{"compound": "Pd contact to Ge(100)", "method": "ML-r2SCAN", "interface energy [J/m²]": -2.51}
{"compound": "ScCo on diamond(111)", "method": "ML-r2SCAN", "interface energy [J/m²]": 2.58}
{"compound": "Rh2Sn on Ge(111)", "method": "ML-r2SCAN", "interface energy [J/m²]": 0.06}
{"compound": "CaAl₂ contact to Ge(110)", "method": "ML-r2SCAN", "interface energy [J/m²]": 0.11}
{"compound": "VSi₂ contact to ZnO(10-10)", "method": "ML-r2SCAN", "interface energy [J/m²]": 1.37}
{"compound": "HfZn₂ contact to Si(110)", "method": "ML-r2SCAN", "interface energy [J/m²]": 0.46}
{"compound": "Ca₂In contact to AlSb(001)", "method": "ML-r2SCAN", "interface energy [J/m²]": -0.90}
{"compound": "InBi contact to ZnO(000-1)", "method": "ML-r2SCAN", "interface energy [J/m²]": 0.75}
{"compound": "PdBi₂ contact to AlGaAs₂(110)", "method": "ML-r2SCAN", "interface energy [J/m²]": 0.76}
{"compound": "Ta₂AlC contact to diamond(110)", "method": "ML-r2SCAN", "interface energy [J/m²]": 3.11}
{"compound": "HfRh₃ contact to InAs(100)", "method": "ML-r2SCAN", "interface energy [J/m²]": 0.53}
{"compound": "TiNi contact to Ge(100)", "method": "ML-r2SCAN", "interface energy [J/m²]": 0.22}
{"compound": "PtTe₂ contact to H-terminated diamond(111)", "method": "ML-r2SCAN", "interface energy [J/m²]": -0.21}
{"compound": "CoZn₁₃ contact to AlGaN₂(10-10)", "method": "ML-r2SCAN", "interface energy [J/m²]": 1.49}
{"compound": "YGa2 on CdS(0001)", "method": "ML-r2SCAN", "interface energy [J/m²]": -0.98}
{"compound": "Nb₄N₅ contact to ZnS(110)", "method": "ML-r2SCAN", "interface energy [J/m²]": 1.46}